Formula & Space group & System & Theory & Remark & Ionisation energy [eV] \\
\hline
ZnMg2BaSe4(0 1 0) slab & Cmcm & - & ML-r2SCAN & - & 5.30 \\
Mg3SbP & P3m1 & (11-20) surface & ML-r2SCAN+rVV10 & - & 4.39 \\
Ca5GeP2(20-21) slab & P63/mmc & - & ML-r2SCAN & - & 2.76 \\
Ti2CaBaO6(1 0 0) slab & Amm2 & - & ML-r2SCAN+rVV10 & - & 4.72 \\
Sr2Ru3O8 & C2/m & (100) surface & ML-r2SCAN & - & 1.73 \\
Sn8Tl6Cs2Se9S3(1 0 0) slab & P21 & - & ML-r2SCAN & - & 4.44 \\
LaScO2Te & Pmmn & (130) surface & ML-r2SCAN+rVV10 & - & 4.20 \\
B2S3 & Cm & (010) surface & ML-r2SCAN+rVV10 & - & 6.11 \\
SnTi11O24(2-1-11) slab & P-31m & - & ML-r2SCAN & - & 7.52 \\
BaF2(1 1 1) slab & Fm-3m & - & ML-r2SCAN+rVV10 & - & 7.70 \\
La4SmY4B7O24 & R-3 & (11-20) surface & ML-r2SCAN & 4f levels left out & 5.10 \\
CeIn2Se5(01-15) slab & R3m & - & ML-r2SCAN+rVV10 & - & 5.75 \\
SnSi6P2H18Cl4(1 0 0) slab & P21/c & - & ML-r2SCAN+rVV10 & - & 6.97 \\
ScSI & C2/m & (100) surface & ML-r2SCAN+rVV10 & - & 6.21 \\
P2Si2S8(SH)2·H2S(0 0 1) slab & P-1 & - & ML-r2SCAN+U+rVV10 & - & 6.33 \\
ScB3O6(10-10) slab & P63 & - & ML-r2SCAN & - & 7.89 \\
Rb5AgO2S & P-6 & (20-21) surface & ML-r2SCAN+rVV10 & - & 2.07 \\
In4SiGeS2 & C2/c & (001) surface & ML-r2SCAN & - & 4.90 \\
Th(CN2)2 & Pbcn & (010) surface & ML-r2SCAN+rVV10 & - & 6.34 \\
CsKO(O2) & P21/c & (111) surface & ML-r2SCAN+U & - & 2.65 \\
AlO(0 1 0) slab & Pbca & - & ML-r2SCAN & - & 5.75 \\
ZnY2As2Se(11-20) slab & R3m & - & ML-r2SCAN & - & 4.41 \\
HfCeO4(1 0 0) slab & Fd-3m & - & ML-r2SCAN & - & 6.39 \\
Ca3SeO6(1 0 0) slab & P21/c & - & ML-r2SCAN & - & 5.42 \\
NbBiCd2O6(0001) slab & R-3 & - & ML-r2SCAN & - & 5.00 \\
Ca4ZrTi3Si4O20 & P-1 & (001) surface & ML-r2SCAN & - & 6.80 \\
Re2Y5O12(1 0 -1) slab & C2/m & - & ML-r2SCAN+rVV10 & - & 3.74 \\
PdNaCsTe2(1 3 0) slab & Imm2 & - & ML-r2SCAN+rVV10 & - & 3.81 \\
Li2B3ON3(1 1 0) slab & Pmm2 & - & ML-r2SCAN & - & 4.49 \\
Lu6Ge4O17(0 1 0) slab & P2/c & - & ML-r2SCAN & - & 6.51 \\
Bi3Mg4K(0 0 1) slab & P4/mmm & - & ML-r2SCAN+rVV10 & - & 2.95 \\
chalcopyrite-type SnZnSb2(1 0 1) slab & - & - & ML-r2SCAN+rVV10 & - & 4.53 \\